Estimates for ideal, clean interfaces

Formula, Functional, Remark, Work of separation per unit area [J m-2]
film of hexagonal Ti(10-10) on cubic Ti3AlN(110), surrogate r2SCAN+rVV10, -, 4.28
film of cubic LaTe(100) on cubic PbS(100), surrogate r2SCAN+rVV10, this method failed a lab check: work of separation, 0.97